Learned estimates of DFT results for possibly hypothetical materials

- orthorhombic RbNbV2O8 (space group Pnma): ML-DD-r2SCANH with spin-orbit coupling predicted band gap 5.25 eV
- monoclinic MgMo2O7 (space group P2_1/c): ML-r2SCAN+rVV10 bulk modulus 29.1 GPa